Surrogate-model predictions

polar orthorhombic HfO2, Y_Hf-V_Hf complex / surrogate HSE06 / energy released by the reaction Y_Hf(0) + v_Hf(0) → Y_Hf–v_Hf(0): 0.88 eV
cubic CdTe, bromine replacing a tellurium atom paired with substitutional nitrogen on the tellurium sublattice / surrogate HSE06 / complex binding energy for total charge 0: 0.38 eV
α-quartz SiO2, Lu_Si-Cr_i pair / ML-predicted HSE06 / association energy for Lu_Si(-1) + Cr_i(0) → Lu_Si–Cr_i(-1): 0.62 eV
germanium, Sn_Ge-F_i pair / estimated HSE06 / E_B (neutral): -0.01 eV
wurtzite GaN, complex of an extra Li atom between lattice sites and the F_N substitutional defect at nearest-neighbour separation / ML-estimated HSE06 / binding energy with the Fermi level at the conduction band's bottom: 0.44 eV
diamond, complex of the Co_C substitutional defect and Al on the C sublattice at nearest-neighbour separation / estimated HSE06 / neutral-state association energy: 2.41 eV
4H-SiC, Au in place of one C atom paired with a H interstitial / ML-estimated HSE06 / complex binding energy for total charge +2: 0.64 eV
rock-salt MgO, Sn-on-Mg substitution in the first coordination shell of one Ni atom in an interstitial position / ML-predicted HSE06 / fixed-charge binding energy (q = -1): 0.77 eV
α-Al2O3, B substituting for Al next to Cu on the Al site / ML-estimated HSE06 / binding energy with pair and constituents neutral: 0.72 eV
β-Ga2O3, nearest-neighbor pair of Y in place of one Ga atom and substitutional F on the O sublattice / estimated HSE06 / binding energy when E_F lies at the host's own trapped hole's level: 0.16 eV
bulk hexagonal BN, I atom occupying a N site paired with a V_N vacancy / estimated HSE06 / binding energy with the Fermi level at mid-gap: 1.64 eV
InGaZnO4 (P2/m), Nb on Ga's site next to Si on In's site, an ordered alloy / ML-estimated HSE06 / binding energy (positive if they attract) (Nb_Ga(+2) + Si_In(+1) → Nb_Ga–Si_In(+3)): -0.28 eV
diamond cubic Si (Fd-3m), complex of an extra Mn atom between lattice sites and an extra Si atom between lattice sites at nearest-neighbour separation / surrogate HSE06 / binding energy of the pair in charge state +1: 2.3 eV
zinc-blende InP, interstitial C next to interstitial Li / surrogate HSE06 / pair binding energy at total charge +1: 0.5 eV
wurtzite AlN, Sn on Al's site next to interstitial Mn / ML-predicted HSE06 / binding energy for all-neutral constituents: 0.87 eV
zincite (ZnO), Sb at a Zn site next to a missing Zn atom / ML-HSE06 / binding energy in the neutral charge state: 4.57 eV
tetragonal SrTiO3, Te substituting for O and substitutional Sc on the Ti site side by side / ML-estimated HSE06 / pair binding energy at total charge +1: 0.15 eV
rhombohedral LaAlO3, C on O's site next to Hf on Al's site / ML-HSE06 / pair binding energy (C_O(-1) + Hf_Al(+1) → C_O–Hf_Al(0)): 0.43 eV
bulk 2H-WSe2, La at a site normally held by W immediately neighbouring one Zr atom in place of a host W atom / surrogate HSE06 / binding energy (positive if they attract) (La_W(-1) + Zr_W(-1) → La_W–Zr_W(-2)): 0.13 eV
tungstenite (WS2) (P63/mmc), 1NN complex of one Cu atom in place of a host W atom with one F atom in an interstitial position / surrogate HSE06 / pair binding energy at total charge -1: 0.32 eV
quartz-type GeO2, C on the Ge sublattice and the H interstitial on neighbouring sites / ML-HSE06 / binding energy (positive if they attract) (C_Ge(0) + H_i(-1) → C_Ge–H_i(-1)): 1.66 eV
anatase TiO2, complex of one Al atom in place of a host Ti atom and substitutional Cu on the Ti site at nearest-neighbour separation / surrogate HSE06 / binding energy (attraction positive) for Al_Ti(-1) + Cu_Ti(-2) → Al_Ti–Cu_Ti(-3): 0.09 eV
baddeleyite (ZrO2), nearest-neighbor pair of substitutional tungsten on the zirconium sublattice and manganese replacing a zirconium atom / ML-estimated HSE06 / reaction energy gain for Mn_Zr(0) + W_Zr(+2) → Mn_Zr–W_Zr(+2): 0.18 eV
bixbyite In2O3, interstitial H next to interstitial N / ML-HSE06 / pair binding energy (H_i(+1) + N_i(-1) → H_i–N_i(0)): 1.51 eV